Machine-learning estimates, not calculations

With ML-r²SCAN+rVV10, we obtain for Ag<sub>3</sub>Sn(100) [Pmmn] covered by Co<sub>2</sub>B(101) [I4/mcm] an interfacial work of separation of 2.5 J/m².